Machine-learning estimates, not calculations

## germanium, interstitial H beside a Zn_Ge substitution
ML-predicted HSE06 results
energy released by the reaction Zn_Ge(-2) + H_i(+1) → Zn_Ge–H_i(-1): 1.1 eV

## InGaZnO4 (P2/m), O substituting for In and Re substituting for Zn on neighbouring sites, an ordered alloy
surrogate HSE06 results
binding energy of the +2 complex: 1.29 eV

## 4H-SiC, F on Si's site next to Ti on Si's site
ML-HSE06 results
fixed-charge binding energy (q = +1): 0.7 eV

## α-Al2O3, one Cu atom in an interstitial position next to one Be atom in an interstitial position
ML-HSE06 results
binding energy evaluated at mid-gap: -0.4 eV

## hexagonal GaN, single N vacancy with an extra C atom between lattice sites as its nearest neighbour
estimated HSE06 results
neutral binding energy: 2.8 eV

## ferroelectric orthorhombic HfO2, single Al atom replacing Hf in the first coordination shell of interstitial Li
surrogate HSE06 results
binding energy (positive if they attract) (Fermi level at mid-gap): 0.95 eV

## silicon, substitutional C atom complexed with interstitial vanadium
ML-HSE06 hybrid DFT results
binding energy (positive if they attract) (C_Si(0) + vanadium_i(0) → C_Si–vanadium_i(0)): 0.26 eV

## C (Fd-3m), nearest-neighbour pair of B substituting for C and an interstitial Cr atom
ML-HSE06 results
pair binding energy (B_C(-1) + Cr_i(+1) → B_C–Cr_i(0)): 1.52 eV

## orthorhombic Si2N2O, Y occupying one Si site in the first coordination shell of the Te-on-O substitution
surrogate HSE06 results
binding energy (positive if they attract) (Te_O(0) + Y_Si(0) → Te_O–Y_Si(0)): 2.06 eV

## zinc-blende CdTe, complex of substitutional aluminum on the cadmium sublattice and bromine in place of one tellurium atom
ML-predicted HSE06 results
neutral-state association energy: -0.09 eV

## α-quartz SiO2, Al on Si's site next to interstitial Be
estimated HSE06 results
neutral complex dissociation energy: 4.41 eV

## zinc-blende SiGe, Ag at a site normally held by Si in the first coordination shell of an extra F atom between lattice sites, an ordered alloy
estimated HSE06 results
equilibrium binding energy at mid-gap: 0.44 eV

## β-Si3N4 (P63/m), La replacing a Si atom beside B at a Si site
ML-HSE06 results
equilibrium binding energy at the conduction band's bottom: -0.06 eV

## Hf0.5Zr0.5O2 in hafnia's polar orthorhombic form, with Hf and Zr in alternate (001) planes, Sr occupying one Hf site as a nearest neighbour of one As atom in place of a host Hf atom
estimated HSE06 results
fixed-charge binding energy (q = +1): 0.92 eV

## zinc-blende GaAs (F-43m), nearest-neighbour configuration of one Na atom in an interstitial position and a single As atom replacing Ga
surrogate HSE06 results
neutral complex dissociation energy: 0.33 eV

## monoclinic ZrO2, Ba_Zr substitutional defect in the first coordination shell of one Y atom in place of a host Zr atom
ML-estimated HSE06 results
binding energy, neutral complex from neutral partners: 0.66 eV